ML estimates (not first-principles results).

Within ML-r²SCAN+rVV10, Ga3P4 in P1 is found to have an estimated smallest valence-to-conduction band separation at the same k-point of 1.04 eV.

Within ML-r²SCAN+rVV10, VH25C16NCl2O6 in P21/c is found to have an estimated smallest valence-to-conduction band separation at the same k-point of 1.82 eV.